Estimated by a model fitted to DFT

orthorhombic Ru2Si(010)/cubic LaZn(110) stack
functional: surrogate r²SCAN+rVV10
work of separation per unit area: 3.33 J m⁻²